Machine-learning estimates, not calculations

monoclinic HfO2 in P21/c, P substituting for Hf next to a Cu interstitial by ML-predicted HSE06 -> binding energy with the Fermi level at mid-gap 0.74 eV
silicon, vacancy left by a missing Si atom as a nearest neighbour of interstitial Co by ML-HSE06 -> binding energy (Fermi level at mid-gap) 1.59 eV